Learned estimates of DFT results for real and hypothetical materials (not calculations):

With ML-r2SCAN, we obtain for Mg3Bi on amorphous ZrO2 (remark: a learned potential made the glass; this method failed a lab check) an effective work function of the metal on the dielectric of 3.48 eV.

With ML-r2SCAN, we obtain for a Cu<sub>3</sub>Tc/a-Al<sub>2</sub>O<sub>3</sub> gate stack (remark: a learned potential made the glass; this method failed a lab check) an effective work function of the metal on the dielectric of 4.10 eV.

Calculations on a Ni<sub>3</sub>Fe/a-HfO<sub>2</sub> gate stack with ML-r2SCAN (remark: a learned potential made the glass; this method failed a lab check) yield an effective work function of the metal on the dielectric of 4.27 eV.

Calculations on a Be/a-ZrO<sub>2</sub> gate stack, with 2 interfacial O atoms per nm² with ML-r2SCAN (remark: a learned potential made the glass; this method failed a lab check) yield an effective work function of the metal on the dielectric of 3.68 eV.

Calculations on an IrRe/a-Al<sub>2</sub>O<sub>3</sub> gate stack, with 7 interfacial O atoms per nm² with ML-r2SCAN (remark: a learned potential made the glass; this method failed a lab check) yield an effective work function of the metal on the dielectric of 6.06 eV.

Calculations on a W<sub>3</sub>Ta/a-HfO<sub>2</sub> gate stack, with 2 interfacial O atoms per nm² with ML-r2SCAN (remark: a learned potential made the glass; this method failed a lab check) yield an effective work function of the metal on the dielectric of 3.96 eV.

Calculations on a Mo<sub>3</sub>Hf/a-ZrO<sub>2</sub> gate stack, with 4.5 interfacial O atoms per nm² with ML-r2SCAN (remark: a learned potential made the glass; this method failed a lab check) yield an effective work function of the metal on the dielectric of 3.95 eV.

Calculations on a crystalline Zr<sub>3</sub>TaC<sub>4</sub>/a-Al<sub>2</sub>O<sub>3</sub> gate stack, with 7 interfacial O atoms per nm² with ML-r2SCAN (remark: a learned potential made the glass; this method failed a lab check) yield an effective work function of the metal on the dielectric of 4.15 eV.

With ML-r2SCAN, we obtain for a crystalline TaWC<sub>2</sub>/a-ZrO<sub>2</sub> gate stack, with 7 interfacial O atoms per nm² (remark: a learned potential made the glass; this method failed a lab check) an effective work function of the metal on the dielectric of 4.15 eV.

With ML-r2SCAN, we obtain for crystalline YZrN2 on amorphous HfO2 with 4.5 O/nm² between them (remark: a learned potential made the glass; this method failed a lab check) an effective work function of the metal on the dielectric of 4.03 eV.

With ML-r2SCAN, we obtain for a crystalline AgTi/a-Al<sub>2</sub>O<sub>3</sub> gate stack, with 7 interfacial O atoms per nm² (remark: a learned potential made the glass; this method failed a lab check) an effective work function of the metal on the dielectric of 4.12 eV.

Calculations on a Ca<sub>3</sub>Ru/a-HfO<sub>2</sub> gate stack, with 4.5 interfacial O atoms per nm² with ML-r2SCAN (remark: a learned potential made the glass; this method failed a lab check) yield an effective work function of the metal on the dielectric of 3.33 eV.

Calculations on a Ca<sub>3</sub>Ni/a-HfO<sub>2</sub> gate stack with ML-r2SCAN (remark: a learned potential made the glass; this method failed a lab check) yield an effective work function of the metal on the dielectric of 3.25 eV.

Calculations on a Tc<sub>3</sub>Pt/a-Al<sub>2</sub>O<sub>3</sub> gate stack with ML-r2SCAN (remark: a learned potential made the glass; this method failed a lab check) yield an effective work function of the metal on the dielectric of 4.53 eV.

With ML-r2SCAN, we obtain for an IrPd/a-Al<sub>2</sub>O<sub>3</sub> gate stack (remark: a learned potential made the glass; this method failed a lab check) an effective work function of the metal on the dielectric of 4.89 eV.

Calculations on a largely disordered LuTi/a-Al<sub>2</sub>O<sub>3</sub> gate stack with ML-r2SCAN (remark: a learned potential made the glass; this method failed a lab check) yield an effective work function of the metal on the dielectric of 3.29 eV.

With ML-r2SCAN, we obtain for a PY/a-Al<sub>2</sub>O<sub>3</sub> gate stack (remark: a learned potential made the glass; this method failed a lab check) an effective work function of the metal on the dielectric of 3.62 eV.

With ML-r2SCAN, we obtain for an AgFe/a-ZrO<sub>2</sub> gate stack (remark: a learned potential made the glass; this method failed a lab check) an effective work function of the metal on the dielectric of 4.02 eV.

With ML-r2SCAN, we obtain for a crystalline Re<sub>3</sub>Cr/a-ZrO<sub>2</sub> gate stack, with 2 interfacial O atoms per nm² (remark: a learned potential made the glass; this method failed a lab check) an effective work function of the metal on the dielectric of 4.30 eV.

Calculations on a Pt<sub>3</sub>Cu/a-SiO<sub>2</sub> gate stack with ML-r2SCAN (remark: a learned potential made the glass; this method failed a lab check) yield an effective work function of the metal on the dielectric of 4.94 eV.

With ML-r2SCAN, we obtain for a largely disordered AlY/a-HfO<sub>2</sub> gate stack (remark: a learned potential made the glass; this method failed a lab check) an effective work function of the metal on the dielectric of 3.35 eV.

Calculations on a largely disordered SiCu/a-HfO<sub>2</sub> gate stack, with 4.5 interfacial O atoms per nm² with ML-r2SCAN (remark: a learned potential made the glass; this method failed a lab check) yield an effective work function of the metal on the dielectric of 4.00 eV.

With ML-r2SCAN, we obtain for Sn3Sc on amorphous HfSiO4 (remark: a learned potential made the glass; this method failed a lab check) an effective work function of the metal on the dielectric of 4.04 eV.

Calculations on a LuAl/a-SiO<sub>2</sub> gate stack with ML-r2SCAN (remark: a learned potential made the glass; this method failed a lab check) yield an effective work function of the metal on the dielectric of 3.45 eV.